Task: estimate the ML-r2SCAN+rVV10 result for the (100) surface of orthorhombic strontium bismuth selenide (SrBiSe3) in P212121.
Answer: E_surf 0.5 J m⁻²

Task: estimate the ML-DFT-r2SCAN result for the (110) surface of Pd2RhAu3 in P4mm.
Answer: E_surf 1.3 J m⁻²

Task: estimate the ML-r2SCAN+rVV10 result for the (118) surface of Mg5TeS4 in I-4m2.
Answer: E_surf 0.7 J m⁻²

Q: What does ML-DFT-r2SCAN give for the (105) surface of tetragonal calcium nickel arsenide (Ca2Ni6As5) in I4/mmm?
A: The E_surf is 0.7 J m⁻².

Q: What does ML-DFT-r2SCAN give for the (120) surface of monoclinic hafnium palladium sulfide (HfPdS3) in P21/c?
A: The E_surf is 0.5 J m⁻².

Task: estimate the ML-DFT-r2SCAN result for the (100) surface of orthorhombic Al-V-Fe-Ru compound Al10VFe12Ru in Pnma.
Answer: E_surf 2.0 J m⁻²

Task: estimate the ML-DFT-r2SCAN result for the (100) surface of orthorhombic calcium iron aluminum selenide (CaFeAlSe4) in I222.
Answer: E_surf 0.2 J m⁻²

Q: What does ML-DFT-r2SCAN give for the (110) surface of tetragonal Ti-Nb-In compound Ti4NbIn5 in P4/mmm?
A: The E_surf is 1.3 J m⁻².